formula  symmetry  functional  electronic dielectric constant
SrBiO₂Cl  Cmcm, orthorhombic  ML-DFT-r2SCAN  3.8